ML-r²SCAN predicts that FPdCuSi2 (I-4m2) has a K0 of 111 GPa.

ML-r²SCAN predicts that monoclinic Ti5VC6 (131) (#12) has a work function φ of 4.23 eV.

ML-r²SCAN gives orthorhombic CuIn2O4 (110) (#33) an E_vac − E_VBM of 5.23 eV.

ML-r2SCAN+rVV10 gives Pb(001) on Zr-ended Zr2SnC(0001) (211 MAX structure) (remark: this method failed a lab check) an ideal work of separation (W_sep) of 2.57 J m⁻².

ML-r2SCAN+rVV10 predicts that SrCuTe2 (I-43d) has an elastic shear modulus of 10.8 GPa.

ML-r2SCAN+rVV10 predicts that YAu3Al7 (R-3c) has an elastic shear modulus of 71 GPa.

ML-r2SCAN+rVV10 predicts that monolayer BiOBr on Rh(111) has a Wad (unrelaxed) of 0.60 J m⁻².

ML-HSE06 with spin–orbit coupling predicts that the InxGa1−xP (x = 0.5625)/Al0.3125Ga0.6875As0.1875P0.8125 interface on GaP0.8125Sb0.1875(110) (remark: this method failed a lab check) has a conduction band offset (Al0.3125Ga0.6875As0.1875P0.8125 relative to In0.5625Ga0.4375P) of 0.14 eV.